Ti2MoMn (#123) by ML-r2SCAN meta-GGA => largest spin moment within a sphere 3.4 μB
Hf3Nb4VNi16 (#12) by ML-r2SCAN meta-GGA => largest spin moment within a sphere 0.9 μB
ScV4Al (#65) by ML-r2SCAN meta-GGA => largest spin moment within a sphere 1.5 μB
MgGa3Fe2Pt12 (#175) by ML-r2SCAN meta-GGA => largest spin moment within a sphere 3.5 μB